Estimates for ideal, clean interfaces

Formula, Method, Work of separation [J/m²]
P63/mmc Na3P(0001) on I4/mmm SrO2(001), surrogate r2SCAN+rVV10, 0.5